Machine-learning estimates, not calculations

film of Mo₂C(010) on Nb₂GaC(0001) | ML-r2SCAN+rVV10 | work of separation: 5.05 J m-2
film of TaC(100) on hexagonal Co(10-11) | ML-r2SCAN+rVV10 | work of separation: 3.1 J m-2
film of Mg₃NF₃(100) on Ca₄Bi₂O(001) | ML-r2SCAN+rVV10 | work of separation: 0.61 J m-2
film of FePd(001) on BaO(100) | ML-r2SCAN+rVV10 (remark: this method failed a lab check: work of separation) | work of separation: 1.96 J m-2
I4/mcm Zr2Si(001) on P42/mnm SnO2(110) | ML-r2SCAN+rVV10 (remark: this method failed a lab check: work of separation) | work of separation: 4.92 J m-2
Cu(111) on BeO(10−10) | ML-r2SCAN+rVV10 (remark: this method failed a lab check: a work of adhesion's change between two substrates) | work of separation: 0.67 J m-2
Y(0001) on CoSi2(110) (fluorite structure) | ML-r2SCAN+rVV10 (remark: this method has passed no lab check, and failed one on pairs that react) | work of separation: 3.32 J m-2
P42/mnm IrO2(110) on P63/mmc Zn(0001) | ML-r2SCAN+rVV10 | work of separation: 2.11 J m-2
I4/mcm Fe2B(001) on Fm-3m Co(110) | ML-r2SCAN+rVV10 | work of separation: 4.76 J m-2
Pb(001) on IrO₂(110) | ML-r2SCAN+rVV10 (remark: this method has passed no lab check, and failed one on pairs that react) | work of separation: 1.75 J m-2
film of ZrN(100) on Ta₅B₆(010) | ML-r2SCAN+rVV10 | work of separation: 4.46 J m-2
film of Ta(110) on SnSb₂Te₄(0001) | ML-r2SCAN+rVV10 (remark: this method failed a lab check: work of separation) | work of separation: 2.66 J m-2
film of HfTe₅(010) on Pt₂Te₃(0001) | ML-r2SCAN+rVV10 | work of separation: 0.26 J m-2
film of Ni(111) on Zr(0001) | ML-r2SCAN+rVV10 | work of separation: 4.78 J m-2
film of ZrTe(10-10) on TaAs₂(20-1) | ML-r2SCAN+rVV10 | work of separation: 0.48 J m-2
film of Pd₂₀Te₇(11-20) on RbLuSe₂(10-14) | ML-r2SCAN+rVV10 (remark: this method failed a lab check: work of separation) | work of separation: 0.87 J m-2
film of Pt(110) on Ti₂GaN(0001) | ML-r2SCAN+rVV10 | work of separation: 6.2 J m-2
film of Cu₃Al(001) on hexagonal La(0001) | ML-r2SCAN+rVV10 | work of separation: 2.57 J m-2
film of PtSe₂(0001) on RbLaSe₂(11-20) | ML-r2SCAN+rVV10 (remark: this method failed a lab check: work of separation) | work of separation: 0.42 J m-2
film of rhombohedral GeTe(11-20) on KYS₂(10-14) | ML-r2SCAN+rVV10 | work of separation: 0.48 J m-2
Rh(111) on Hf-terminated HfB₂(0001) | ML-r2SCAN+rVV10 (remark: this method has passed no lab check, and failed one on pairs that react) | work of separation: 6.13 J m-2
film of SrO(100) on BaSe(100) | ML-r2SCAN+rVV10 | work of separation: 0.44 J m-2
Fm-3m TaN(100) on P43212 Y2Ge2O7(001) | ML-r2SCAN+rVV10 (remark: this method failed a lab check: work of separation) | work of separation: 1.54 J m-2
film of MoGe₂(101) on Pt₂Ge₃(100) | ML-r2SCAN+rVV10 | work of separation: 2.64 J m-2